Estimates from a network trained on simulations for possibly hypothetical materials.

[ML-r2SCAN+rVV10 shifted to the HSE06 gap] Ba2Sb2TeCl10 [P2_1]: Abbe number = 10.4
[ML-r2SCAN+rVV10 shifted to the HSE06 gap] Hf3Zr3SeSO16 [Cm]: Abbe number = 35.4
[ML-r2SCAN shifted to the HSE06 gap] β-Gd2B4O9: Abbe number = 88
[ML-r2SCAN+rVV10 shifted to the HSE06 gap] K3BiSe3 [P2_13]: Abbe number = 6.22
[ML-r2SCAN shifted to the HSE06 gap] NaMoO2(VO4) [P2_1/c]: Abbe number = 17.9
[ML-r2SCAN shifted to the HSE06 gap] Ag2HfW3O12 [Cm]: Abbe number = 19.9
[ML-r2SCAN+U shifted to the HSE06 gap] Ra3Mn2O8 [R-3m]: Abbe number = 21.8
[ML-r2SCAN+rVV10 shifted to the HSE06 gap] SbBr3F2 [I-4]: Abbe number = 10.2
[ML-r2SCAN+U shifted to the HSE06 gap] Cs2AgFeF6 [Fm-3m]: Abbe number = 30.6
[ML-r2SCAN with independent particles and HSE06's gap] Sc4Al2O9 [P-3c1]: Abbe number = 46.9
[ML-r2SCAN+U shifted to the HSE06 gap] Rb2KCoF6 [P-4m2]: Abbe number = 47.9
[ML-r2SCAN shifted to the HSE06 gap] lithium stannate [Immm]: Abbe number = 44.0
[ML-r2SCAN+rVV10 shifted to the HSE06 gap] RbNa2SbCl6 [R3]: Abbe number = 20.3
[ML-r2SCAN+rVV10 shifted to the HSE06 gap] InC4N2H4I3 [P-1]: Abbe number = 14.0
[ML-r2SCAN+U shifted to the HSE06 gap] SrMo4O8(PO4)2 [I-42m]: Abbe number = 17.0
[ML-r2SCAN shifted to the HSE06 gap] RaTaSbO6 [P-31c]: Abbe number = 37.9